Rough figures, taken from calculations and perturbed at random

approximate HSE06 predicts that the H_i-O_i pair in alpha-quartz SiO2 in P3221 has an energy of the 0/-1 transition above the valence band top of 2.85 eV. approximate HSE06 predicts that a boron atom occupying a silicon site beside a boron atom occupying a carbon site in 4H-SiC (remark: at or just beyond a band edge in HSE06) has an energy of the +1/0 transition above the valence band top of -0.29 eV. approximate HSE06 gives a single Zr atom replacing Hf with the Hf monovacancy as its nearest neighbour in m-HfO2 (remark: the host may rearrange around Zr_Hf–v_Hf(-1); Zr_Hf–v_Hf(-4) may not be converged) a -1/-4 charge-state transition energy above the VBM of 1.84 eV. approximate HSE06 predicts that Cd on the Ga site paired with a S_N substitution in wurtzite GaN in P63mc has a location of ε(+1/0) above the valence band edge of 0.04 eV.